Estimated by a model fitted to DFT

## monoclinic HfO2 (P21/c), Lu on Hf's site next to Na on Hf's site
ML-predicted HSE results
remark: shallow levels aren't counted
trap level Et − Ev (+/0): 0.5 eV